Output of a DFT surrogate (not simulated directly).

[ML-r²SCAN] Tm3Mn3Ga5CoP3 (space group P2/m, No. 10), (102) face: surface formation energy = 1.24 J/m²
[ML-QSGW] BeSi2As2 (space group I-4m2, No. 119): predicted energy gap = 1.62 eV
[ML-r2SCANh] KPdZrF7 (space group Pnna, No. 52): optical dielectric constant = 2.40
[ML-r2SCAN with hybrid band edges] Si with an amorphous B0.7Nb0.3O1.8 overlayer (remark: a learned potential made the glass; this method failed a lab check): conduction band step from the semiconductor to the insulator = 0.94 eV
[ML-r2SCAN on a learned potential's paths] AlCO4 (space group P-1, No. 2), O vacancy (v_O) diffusion, ion charge: -2, path: the easiest: migration barrier = 0.94 eV
[ML-r2SCAN+rVV10] AgYTe2(101)/AlF3(11-20) junction, fit 4 (remark: this method failed a lab check): work of separation = 0.71 J/m²
[ML-r²SCAN] Ga0.58Hf0.25Nb0.17O1.79 glass (remark: a learned potential made the glass): static relative permittivity = 14.8
[ML-r²SCAN] Cu9Tc2Ni3H3W2 (space group C2, No. 5): electron-phonon resistivity at 300 K = 34.0 micro-ohm cm
[ML-r2SCAN+rVV10 with HSE06 band edges] SrMg2Bi2(0001)/YSF(0001): valence band step from the substrate to the film = 3.28 eV
[ML-r²SCAN] CdAgMo12C2 (space group P1, No. 1): shear modulus G = 102 GPa
[ML-r2SCAN+U] MnPu6O13 (space group C2221), (110) surface: ionisation energy = 4.59 eV
[ML-r²SCAN] CdS(10-10)/WN interface: interfacial energy σ = -0.69 J/m²